All values below are estimates from a machine-learned model of what the named method would give, not calculations or measurements. Some random noise has been added.

Evaluating the binding energy (positive if they attract) (between neutral defects) for Al in an interstitial position complexed with Co in an interstitial position in cubic CdTe with surrogate HSE06 gives about 1.9 eV.
We consider an interface between La4Rh3 and Si (111) containing one Al atom in an interstitial position (remark: an idealized interface), for which the surrogate r2SCAN energy of segregation (dopant at the optimal interface site minus dopant in the semiconductor) is -3.05 eV.
Applied to a complex of one vacancy and one Al and two Sn on adjoining lattice sites in Si, surrogate HSE06 gives the overall cluster binding energy (all species neutral, positive when more stable than the fully separated parts) as about 2.9 eV.
System: the Pd (111)-on-α-cristobalite-structured SiO2 (101) interface carrying an amount of B equivalent to 0.58 ML (remark: this method failed a lab check: a work of adhesion's change between two substrates); functional: surrogate r²SCAN+rVV10; interfacial work of separation: about 0.36 J/m^2.
For the 1NN complex of Si on the W sublattice with As on the S sublattice in 1L-WS2, the pair binding energy (neutral charge states, negative if unbound) at the surrogate HSE06 level of theory is 0.7 eV.
